# Output of a DFT surrogate for possibly hypothetical materials

crystal; functional; remark; estimated Tauc gap [eV]
amorphous Sb56Al44 oxynitride with 43% N; ML-r2SCAN with HSE06's shift; "a learned potential made the glass; this method failed a lab check"; 2.9
amorphous Si₀.₄₁As₀.₁₃Te₀.₄₆; ML-r2SCAN with HSE06's shift; "a learned potential made the glass; this method failed a lab check"; 1.1
amorphous silicon aluminum barium oxynitride (Al/(Si+Al+Ba) = 0.23, Ba/(Si+Al+Ba) = 0.1, N/(N+O) = 0.58); ML-r2SCAN with HSE06's shift; "a learned potential made the glass; this method failed a lab check"; 4.8
amorphous Sn51Cr20Sr15Zn14 oxide; ML-r2SCAN with HSE06's shift; "a learned potential made the glass; this method failed a lab check"; 3.3
amorphous Si₀.₂₂Sb₀.₃₄Te₀.₄₄; ML-r2SCAN with HSE06's shift; "a learned potential made the glass; this method failed a lab check"; 0.7
amorphous P31Al30Si27Ba12 oxide; ML-r2SCAN with HSE06's shift; "a learned potential made the glass; this method failed a lab check"; 7.0
amorphous Zn₀.₃₆Te₀.₃₃P₀.₂Sn₀.₁₁O₁.₇₄; ML-r2SCAN with HSE06's shift; "a learned potential made the glass; this method failed a lab check"; 3.8
amorphous Zr₀.₈₁Bi₀.₁₉O₁.₉₁; ML-r2SCAN with HSE06's shift; "a learned potential made the glass; this method failed a lab check"; 4.2
amorphous Hf58Lu27Li15 oxide; ML-r2SCAN with HSE06's shift; "a learned potential made the glass; this method failed a lab check"; 5.5
amorphous hafnium titanium zirconium oxynitride (Ti/(Hf+Ti+Zr) = 0.31, Zr/(Hf+Ti+Zr) = 0.26, N/(N+O) = 0.41); ML-r2SCAN with HSE06's shift; "a learned potential made the glass; this method failed a lab check"; 3.1
amorphous Y43Si42Al15 oxynitride with 13% N; ML-r2SCAN with HSE06's shift; "a learned potential made the glass; this method failed a lab check"; 5.2
amorphous Zr₀.₅₆P₀.₃₁Ba₀.₁₃O₂.₀₃; ML-r2SCAN with HSE06's shift; "a learned potential made the glass; this method failed a lab check"; 5.5
amorphous Sc₀.₆₅Hf₀.₂₆La₀.₀₉O₁.₆₃; ML-r2SCAN with HSE06's shift; "a learned potential made the glass; this method failed a lab check"; 5.4
amorphous Ag31S46Te23; ML-r2SCAN with HSE06's shift; "a learned potential made the glass; this method failed a lab check"; 0.7
amorphous Zr₀.₅₆Ge₀.₄₄O₂; ML-r2SCAN with HSE06's shift; "a learned potential made the glass; this method failed a lab check"; 5.2
amorphous La₀.₂₄Ge₀.₀₉As₀.₆₇; ML-r2SCAN with HSE06's shift; "a learned potential made the glass; this method failed a lab check"; 1.5
amorphous Pt62Ni27La11 oxide; ML-r2SCAN with HSE06's shift; "a learned potential made the glass; this method failed a lab check"; 3.7
amorphous Ti₀.₅₉Bi₀.₄₁O₁.₇₉; ML-r2SCAN with HSE06's shift; "a learned potential made the glass; this method failed a lab check"; 3.6
amorphous hafnium aluminum oxynitride (Al/(Hf+Al) = 0.05, N/(N+O) = 0.31); ML-r2SCAN with HSE06's shift; "a learned potential made the glass; this method failed a lab check"; 3.6
amorphous Ga₀.₁Sb₀.₂₇Se₀.₆₃; ML-r2SCAN with HSE06's shift; "a learned potential made the glass; this method failed a lab check"; 1.4
amorphous Ni63Ge21Sc16 oxide; ML-r2SCAN with HSE06's shift; "a learned potential made the glass; this method failed a lab check"; 4.3
amorphous Te50Co50 oxide; ML-r2SCAN with HSE06's shift; "a learned potential made the glass; this method failed a lab check"; 3.6
amorphous Ge6Se57Sb37; ML-r2SCAN with HSE06's shift; "a learned potential made the glass; this method failed a lab check"; 1.4
amorphous Hf₀.₄₈Ta₀.₂₄Zr₀.₁₄Nb₀.₁₄O₂.₁₉; ML-r2SCAN with HSE06's shift; "a learned potential made the glass; this method failed a lab check"; 4.5
amorphous As62Ti22P16 oxide; ML-r2SCAN with HSE06's shift; "a learned potential made the glass; this method failed a lab check"; 4.2
amorphous Ba₀.₅Hf₀.₂₈In₀.₂₂O₁.₃₉; ML-r2SCAN with HSE06's shift; "a learned potential made the glass; this method failed a lab check"; 4.2
amorphous Sc₀.₄₂Se₀.₅₈; ML-r2SCAN with HSE06's shift; "a learned potential made the glass; this method failed a lab check"; 2.5
amorphous Si₀.₃₆Sb₀.₃₄Se₀.₃; ML-r2SCAN with HSE06's shift; "a learned potential made the glass; this method failed a lab check"; 0.8
amorphous Ga₀.₂₄Ge₀.₁₁Se₀.₆₅; ML-r2SCAN with HSE06's shift; "a learned potential made the glass; this method failed a lab check"; 1.6
amorphous Ge73Si17Nb10 oxide; ML-r2SCAN with HSE06's shift; "a learned potential made the glass; this method failed a lab check"; 5.1
amorphous In₀.₂₈P₀.₁₂Te₀.₆; ML-r2SCAN with HSE06's shift; "a learned potential made the glass; this method failed a lab check"; 0.8
amorphous lanthanum strontium oxynitride (Sr/(La+Sr) = 0.4, N/(N+O) = 0.3); ML-r2SCAN with HSE06's shift; "a learned potential made the glass; this method failed a lab check"; 2.7